Values estimated by a neural network for possibly hypothetical materials (not calculations)

triclinic Na7InBi3SbS12 in P-1, missing In atom (v(In))
functional: ML-DFT-HSE06
remark: further charges may be stable
E(0/-1) - E_VBM: 0.78 eV